Values estimated by a neural network (not first-principles results)

ML-r²SCAN gives LuNbO4 (C2/m) an ε_ion of 13.3.

ML-r²SCAN predicts that Na₂Ni₂TeO₆ (C2/m) has an ε_ion of 4.8.